| crystal | space group | method | remark | result |
|---|---|---|---|---|
| Cr2YKO8 | I-4m2, tetragonal | ML-hybrid DFT (HSE06) | - | estimated bandgap 3.59 eV |
| amorphous Al0.9Hf0.1O1.33N0.15 on 4H-SiC | - | ML-r2SCAN with hybrid band edges | a learned potential made the glass; this method failed a lab check | conduction band discontinuity (Al0.9Hf0.1O1.33N0.15 relative to 4H-SiC) 0.93 eV |
| bilayer Mg3In2Se6 | - | ML-r2SCAN+rVV10 | this method failed a lab check | work of separation 0.263 J m-2 |
| F-43m ScNiSb(110) on P-3m1 TiS2(0001) | - | ML-r2SCAN+rVV10 with HSE06 band edges | - | valence-band edge of ScNiSb above that of TiS2 0.22 eV |